Estimated by a model fitted to DFT

I4/mmm Pt2Si(100) on P63/mmc AgCoO2(10-10)
functional: ML-predicted r²SCAN+rVV10
remark: this method failed a lab check: work of separation
work of separation: 1.96 J/m²

I41/amd Sn(100) with an I4/mcm CuAl2(211) overlayer
functional: ML-predicted r²SCAN+rVV10
work of separation: 1.48 J/m²

Cc Cu2SiSe3(010) with an I-42d CuGaS2(110) overlayer
functional: ML-predicted r²SCAN+rVV10
work of separation: 1.26 J/m²

P2/c ScNbO4(11-1) with a P-62m Pt2Ge(10-11) overlayer
functional: ML-predicted r²SCAN+rVV10
remark: this method failed a lab check: work of separation
work of separation: 1.06 J/m²

Pnnm FeP2(010) with a Pm-3m Sr3BiN(110) overlayer
functional: ML-predicted r²SCAN+rVV10
work of separation: 0.95 J/m²

Fm-3m PbSe(110) on F-43m HfPdSn(100)
functional: ML-predicted r²SCAN+rVV10
work of separation: 1.41 J/m²

Fm-3m SnF3(110) with a Cmcm BaPd(010) overlayer
functional: ML-predicted r²SCAN+rVV10
remark: this method failed a lab check: work of separation
work of separation: 2.24 J/m²

Pbam Pb3O4(110) with a F-43m BAs(111)A overlayer
functional: ML-predicted r²SCAN+rVV10
work of separation: 1.69 J/m²

Cmcm NbB(111) with a P-6m2 MoC(10-10) overlayer
functional: ML-predicted r²SCAN+rVV10
work of separation: 5.08 J/m²

Fm-3m Ba2MgWO6(100) on Fd-3m Co3O4(100)
functional: ML-predicted r²SCAN+rVV10
work of separation: 2.48 J/m²

F-43m BP(100) on Pnma PbCl2(100)
functional: ML-predicted r²SCAN+rVV10
work of separation: 1.02 J/m²

Fm-3m BaTe(100) with a Fm-3m VH2(110) overlayer
functional: ML-predicted r²SCAN+rVV10
remark: this method failed a lab check: work of separation
work of separation: 0.76 J/m²

I4/mmm Sr4As2O(101) with a P42/mnm TaO2(100) overlayer
functional: ML-predicted r²SCAN+rVV10
remark: this method failed a lab check: work of separation
work of separation: 1.04 J/m²

Cmc21 Si2N2O(010) with a R-3m LiPb(01-12) overlayer
functional: ML-predicted r²SCAN+rVV10
remark: this method failed a lab check: work of separation
work of separation: 1.75 J/m²

Pm-3m LaMg(100) with a C2/m Ni3Sn4(100) overlayer
functional: ML-predicted r²SCAN+rVV10
work of separation: 2.82 J/m²

Pm-3m ErMg(110) on I4/mcm CuAl2(101)
functional: ML-predicted r²SCAN+rVV10
work of separation: 2.49 J/m²

P63mc InN(10-10) with a Pm-3m Ni3Si(100) overlayer
functional: ML-predicted r²SCAN+rVV10
remark: this method failed a lab check: work of separation
work of separation: 2.9 J/m²

Fd-3m YRh2(110) with a Pnnm NiSb2(010) overlayer
functional: ML-predicted r²SCAN+rVV10
work of separation: 2.67 J/m²

Pnma LaGaO3(001) on Pnma NdScO3(100)
functional: ML-predicted r²SCAN+rVV10
work of separation: 3.02 J/m²

P6/mmm CoSn(10-10) on Cmcm Ca3VN3(001)
functional: ML-predicted r²SCAN+rVV10
remark: this method failed a lab check: work of separation
work of separation: 2.03 J/m²

P21/m HfTe3(001) with a P63/mmc Pm(0001) overlayer
functional: ML-predicted r²SCAN+rVV10
work of separation: 2.16 J/m²

P63/mmc Tc(10-10) with an Im-3m W(100) overlayer
functional: ML-predicted r²SCAN+rVV10
work of separation: 5.59 J/m²

I4/mmm BaO2(001) with a R-3m SrCN2(11-20) overlayer
functional: ML-predicted r²SCAN+rVV10
work of separation: 0.62 J/m²

P-421m BaTe3(001) with an I4/mmm SnF4(001) overlayer
functional: ML-predicted r²SCAN+rVV10
work of separation: 0.2 J/m²